Surrogate-model predictions

[estimated HSE06] m-hafnium oxide, Zr on the Hf site neighboring the H interstitial (remark: shallow levels aren't counted): trap level E_t − E_v (+1/−1) = 4 eV
[ML-predicted HSE06] 3C-silicon carbide (F-43m, No. 216), Be on the Si site neighboring the H interstitial (remark: shallow levels aren't counted): trap level E_t − E_v (0/−1) = 0.45 eV
[surrogate HSE06] wurtzite AlN (P63mc), Mn on Al's site next to Sb on Al's site (remark: shallow levels aren't counted): trap level E_t − E_v (+2/+1) = 1.26 eV
[estimated HSE06] silicon-I, Cr interstitial neighboring the Mn interstitial (remark: shallow levels aren't counted): trap level E_t − E_v (+2/+1) = 0.37 eV